Machine-learning estimates, not calculations

When a fcc Cu(111)/cubic Ge(111) junction is calculated with ML-predicted r²SCAN+rVV10 (remark: this method failed a lab check: work of separation), the work of separation is 2.46 J/m².
We ran ML-predicted r²SCAN+rVV10 on Li(110) on TaN(110) (rock salt structure) (remark: this method has passed no lab check, and failed one on pairs that react) and found that its work of separation is 2.53 J/m².
We ran ML-predicted r²SCAN+rVV10 on a fcc Rh(111)/cubic PtAl(111) junction and found that its work of separation is 4.16 J/m².
When a cubic BaZrO₃(110)/cubic AlSb(110) junction is calculated with ML-predicted r²SCAN+rVV10, the work of separation is 1.63 J/m².
We ran ML-predicted r²SCAN+rVV10 on a cubic YB₆(111)/trigonal Ag₂BaS₂(0001) junction (remark: this method failed a lab check: work of separation) and found that its work of separation is 0.82 J/m².
When a hexagonal K₃Sb(0001)/orthorhombic InVO₄(011) junction is calculated with ML-predicted r²SCAN+rVV10, the work of separation is 0.92 J/m².
We ran ML-predicted r²SCAN+rVV10 on a MAX-phase Ti₂GaN(101̄1)/rock-salt InTe(100) junction and found that its work of separation is 1.54 J/m².
We ran ML-predicted r²SCAN+rVV10 on an orthorhombic V₂C(111)/monoclinic ZrTe₃(101̄) junction and found that its work of separation is 2.64 J/m².
When an orthorhombic YSi(111)/1T-PtTe₂(0001) junction is calculated with ML-predicted r²SCAN+rVV10, the work of separation is 1.12 J/m².
We ran ML-predicted r²SCAN+rVV10 on a hexagonal Tm(0001)/monoclinic TaSb₂(201̄) junction and found that its work of separation is 2.68 J/m².
We ran ML-predicted r²SCAN+rVV10 on an orthorhombic TaNi₃(010)/hexagonal YGa₂(101̄1) junction and found that its work of separation is 3.56 J/m².
When KCl(001) with a Sr(111) overlayer is calculated with ML-predicted r²SCAN+rVV10 (remark: this method failed a lab check: a work of adhesion's change between two substrates), the work of separation is 0.21 J/m².
When a cubic VH₂(110)/orthorhombic ScAlO₃(100) junction is calculated with ML-predicted r²SCAN+rVV10 (remark: this method failed a lab check: work of separation), the work of separation is 1.97 J/m².
When a tetragonal Nb₅Si₃(101)/orthorhombic Si₂N₂O(100) junction is calculated with ML-predicted r²SCAN+rVV10 (remark: this method failed a lab check: work of separation), the work of separation is 3.38 J/m².
We ran ML-predicted r²SCAN+rVV10 on a tetragonal NbP(103)/trigonal SnS₂(0001) junction (remark: this method failed a lab check: work of separation) and found that its work of separation is 0.33 J/m².
We ran ML-predicted r²SCAN+rVV10 on a monoclinic Nb₆C₅(111̄)/cubic LuMg(111) junction and found that its work of separation is 3.64 J/m².
We ran ML-predicted r²SCAN+rVV10 on a trigonal SiTe₂(101̄0)/cubic GaP(111)B junction (remark: this method failed a lab check: work of separation) and found that its work of separation is 0.97 J/m².
We ran ML-predicted r²SCAN+rVV10 on an orthorhombic BaCu₂Se₂(100)/loellingite FeAs₂(010) junction and found that its work of separation is 1.16 J/m².
We ran ML-predicted r²SCAN+rVV10 on a fcc Au(111)/Cu3Au-type PaIr₃(100) junction and found that its work of separation is 2.93 J/m².
We ran ML-predicted r²SCAN+rVV10 on Pnnm CuSe2(101) on P4/nmm Bi2OS2(001) (remark: this method failed a lab check: work of separation) and found that its work of separation is 0.33 J/m².
When PtSi(111) with an Ag(111) overlayer is calculated with ML-predicted r²SCAN+rVV10 (remark: this method has passed no lab check, and failed one on pairs that react), the work of separation is 2.1 J/m².
We ran ML-predicted r²SCAN+rVV10 on a cubic TiC(100)/tetragonal BPO₄(100) junction (remark: this method failed a lab check: work of separation) and found that its work of separation is 0.37 J/m².
When a tetragonal NbP(001)/tetragonal CrO₂(101) junction is calculated with ML-predicted r²SCAN+rVV10, the work of separation is 3.64 J/m².
We ran ML-predicted r²SCAN+rVV10 on an α-V₃S(101)/orthorhombic Ge₂ON₂(010) junction (remark: this method failed a lab check: work of separation) and found that its work of separation is 3.5 J/m².
We ran ML-predicted r²SCAN+rVV10 on a hexagonal Re(0001)/trigonal CaMg₂Sb₂(101̄1) junction (remark: this method failed a lab check: work of separation) and found that its work of separation is 1.79 J/m².
We ran ML-predicted r²SCAN+rVV10 on a bcc Cr(110)/chalcopyrite MgGeP₂(100) junction (remark: this method failed a lab check: work of separation) and found that its work of separation is 2.47 J/m².
When Fm-3m Li2O(111) on Fdd2 PdF4(110) is calculated with ML-predicted r²SCAN+rVV10, the work of separation is 1.42 J/m².
When F-43m BN(110) on Pa-3 MgSe2(110) is calculated with ML-predicted r²SCAN+rVV10, the work of separation is 0.73 J/m².
When an orthorhombic MoO₃(100)/β-NaN₃(011̄2) junction is calculated with ML-predicted r²SCAN+rVV10, the work of separation is 0.37 J/m².
When a rhombohedral LiPb(112̄0)/δ-Ni₂Si(001) junction is calculated with ML-predicted r²SCAN+rVV10, the work of separation is 2.17 J/m².
We ran ML-predicted r²SCAN+rVV10 on a tetragonal MnAl(201)/rock-salt InTe(111) junction and found that its work of separation is 1.65 J/m².
When P-62m TaN(11-20) on Cmcm SrSn(010) is calculated with ML-predicted r²SCAN+rVV10, the work of separation is 1.44 J/m².